Estimated by a model fitted to DFT

| Formula | Method | Remark | Interface separation energy [J m-2] |
|---|---|---|---|
| DyH2(111)/Hf2Te(001) junction | ML-r2SCAN+rVV10 | - | 1.27 |
| Fm-3m Au(110) on Pnma TiB(001) | ML-r2SCAN+rVV10 | - | 3.55 |
| ScGe(001)/BeSe(100) junction | ML-r2SCAN+rVV10 | this method failed a lab check: work of separation | 1.32 |
| Bi2MgO6(110)/SrCN2(01-12) junction | ML-r2SCAN+rVV10 | - | 1.32 |